Surrogate-model predictions

ML-estimated r²SCAN+rVV10 predicts that TiAl(101) [P4/mmm] on a BeS(110) [F-43m] substrate (remark: this method failed a lab check: work of separation) has a work of separation of 1.29 J/m².